Wherever a method is named below, the value is a machine-learned estimate of what it would give, not a calculation or measurement. Some random noise has been added.

Next is Cu(001) bonded to TiO2-ended cubic perovskite-type BaTiO3(001) with 1.3e15 F atoms per square centimetre in between (remark: this method failed a lab check: a work of adhesion's change between two substrates), where ML-r2SCAN+rVV10 puts the relaxed separation work (lower of the values for leaving the impurity on the film or on the substrate) at 1.6 J/m2.
The value we adopt for the ML-r2SCAN+rVV10 relaxed separation work (lower of the values for leaving the impurity on the film or on the substrate) of the TiN(001)/tungsten carbide-type TaN(10-10) boundary decorated with 1.2e15 atoms/cm² of H (remark: this method has passed no lab check, and failed one on pairs that react) is 0.96 J/m².
For the interfacial work of separation of aluminium diboride-type ScB2(10-11) covered first with H at 0.58 monolayer coverage and then with W(110) (remark: this method has passed no lab check, and failed one on pairs that react), ML-r2SCAN+rVV10 yields about 2.20 J/m2.
Using ML-HSE06, we find that the attachment energy (one extra neutral interstitial joining a neutral cluster, positive if bound) for an extra Sc atom between lattice sites trapped by the vacancy-dopant cluster N4V in silicon is 1.8 eV.
We report the ML-r2SCAN+rVV10 work of adhesion (energy per area to part the interface into relaxed surfaces, leaving the impurity where the energy is lower) for Cd(0001) in contact with B-ended AlB2(0001) (aluminium diboride structure) across an interface containing Mn at 11.0 atoms per nm² (remark: this method has passed no lab check, and failed one on pairs that react) as 2.14 J/m2.
This section concerns a complex of the Nb_i defect and the Na interstitial at nearest-neighbour separation in SiGe, ordered as zinc blende (the real alloy is random), whose pair dissociation energy (energy needed to split the neutral pair into isolated neutral defects) in ML-HSE06 is 1.1 eV.
We report the ML-r2SCAN+rVV10 relaxed work of separation (cost per unit area of detaching the film, with the impurity on the more favourable face) for the interface between Sn(100) and fluorite-type CeO2(111) containing an amount of Cr equivalent to 3/4 ML (remark: this method failed a lab check: a work of adhesion's change between two substrates) as 1.8 J/m².
Checked the ML-HSE06 pair binding strength (energy by which the neutral pair lies below its separate neutral constituents) for the Co interstitial in the first coordination shell of Ta occupying one Ge site in germanium and got 1.7 eV.
The cumulative binding energy obtained with ML-HSE06 for a vacant site bordered by one Zn and three N in substitutional positions in silicon (remark: all defects neutral) is about 9.0 eV.
For SiGe (F-43m) containing a single F interstitial and a single O atom replacing Si as nearest neighbours, the ML-HSE06 neutral-pair binding energy (positive when the pair is more stable than its separate neutral parts) is 2.05 eV.
For the interfacial work of separation (both surfaces relaxed, impurity retained by the one that binds it more strongly) for the Sn(100)/rock salt-type ZrN(110) junction incorporating 2/3 ML of Cl (remark: not checked against measurements), the ML-r2SCAN value is 0.03 J/m².
Checked the ML-HSE06 interstitial binding energy (relative to the existing neutral cluster and a distant neutral interstitial, positive if bound) for the Mo interstitial bound to a vacancy decorated with two N on adjacent substitutional sites in germanium and got 3.3 eV.
What does ML-HSE06 give for the complex binding energy (sum of the two neutral formation energies minus that of the neutral pair) of one W atom in an interstitial position and the F interstitial side by side in SiGe? 1.4 eV.
